formula	space group	method	result
Ca₂S₂Y	C2/c	ML-r²SCAN, quasi-harmonic to first order	mean linear thermal expansion coefficient at 300 K from r2SCAN 13.0 ppm/K
Lu3YC	Pm-3m	ML-r²SCAN	average linear thermal expansivity at T = 300 K 7.5 ppm/K